Surrogate-model predictions for known or invented materials (not calculations):

Within ML-r2SCAN, strontium lead ruthenium oxide (Sr2PbRuO6) (space group Fm-3m, No. 225) is found to have a paramagnetic Curie–Weiss temperature of -11 K.